compound	symmetry	theory	universal anisotropy index
tetragonal CaCrCoP2	I-4m2	ML-r2SCAN	1.25
tetragonal Y2Rh4ZnIn3	P-4m2	ML-r2SCAN	1.48